# ML estimates for real and hypothetical materials

- SnSe2(0001) (P-3m1)/InP(110) (F-43m) junction: ML-r2SCAN+rVV10 with HSE06 band edges ΔE_c (SnSe2 relative to InP) -0.67 eV
- Ni3P (Pmmn): ML-r²SCAN reflectivity (550 nm) 53.0 %